Estimated by a model fitted to DFT

{"compound": "LaRu₂(100)/RuAl(100) interface", "method": "ML-estimated r2SCAN+rVV10", "work of separation per unit area [J/m²]": 4.93}
{"compound": "Pm-3m RuAl(100) on Fddd Ag2SO4(001)", "method": "ML-estimated r2SCAN+rVV10", "remark": "this method failed a lab check: work of separation", "work of separation per unit area [J/m²]": 2.21}
{"compound": "TaGe₂(0001)/NaNO₃(0001) interface", "method": "ML-estimated r2SCAN+rVV10", "remark": "this method failed a lab check: work of separation", "work of separation per unit area [J/m²]": 1.83}
{"compound": "R-3m LiRhO2(0001) on R-3m NaScO2(0001)", "method": "ML-estimated r2SCAN+rVV10", "work of separation per unit area [J/m²]": 2.45}
{"compound": "Ni₃Sn₄(001)/Al(111) interface", "method": "ML-estimated r2SCAN+rVV10", "work of separation per unit area [J/m²]": 1.92}
{"compound": "Sb(0001)/Pd₂Si(0001) interface", "method": "ML-estimated r2SCAN+rVV10", "work of separation per unit area [J/m²]": 1.25}
{"compound": "P-6m2 TaN(11-20) on Fd-3m HfMo2(110)", "method": "ML-estimated r2SCAN+rVV10", "work of separation per unit area [J/m²]": 4.45}
{"compound": "PtSn(101̄1)/Bi₂Te₂Se(0001) interface", "method": "ML-estimated r2SCAN+rVV10", "remark": "this method failed a lab check: work of separation", "work of separation per unit area [J/m²]": 0.97}